As₄S₂Se in #166 by ML-r2SCAN+rVV10 -> intensity reflection coefficient at 650 nm 50.8 %
Au₂CdSSiTe₃ in #8 by ML-DD-r2SCANH with spin-orbit coupling -> bandgap difference (lowest direct − fundamental, DD-r2SCANH) 0.023 eV
CaSnSr₂ in #123 by ML-r²SCAN (remark: probably metallic, and in good metals electrons carry most of the heat) -> theoretical minimum κL 0.416 W/(m K)
AuSi₃Y₂Zn₂ in #194 by ML-r²SCAN -> imaginary dielectric function ε2 (interband only) at 0.75 eV 22.8